compound & space group & theory & enthalpy of formation [eV per atom] \\
\hline
CaSn$_5$Te$_6$ & C2/m & ML-r2SCAN+rVV10 & -0.5 \\
InRu$_4$Si$_3$ & Pm & ML-DFT (r2SCAN) & -0.5 \\
BiO$_5$Sr$_3$ & C2/c & ML-r2SCAN+U & -2.5 \\
C$_4$Mo$_4$Ta & C2/m & ML-r2SCAN+rVV10 & -0.2 \\
La$_4$MnMo$_2$O$_{12}$ & P$\bar{1}$ & ML-r2SCAN+U & -3.1 \\
Sn$_6$Te & R$\bar{3}$m & ML-DFT (r2SCAN) & 0.0 \\
PmSn$_3$U & P4/mmm & ML-DFT (r2SCAN) & -0.5 \\
Fe$_{32}$Ga$_3$Hf$_9$Mn$_4$ & P$\bar{6}$2m & ML-DFT (r2SCAN) & -0.1 \\